* Cs₃La₂AcTe₆ (space group P3̄): ML-r²SCAN r2SCAN gap without the coupling 2.06 eV
* K₆HgS₄ (space group P6₃mc): ML-r²SCAN r2SCAN gap without the coupling 2.09 eV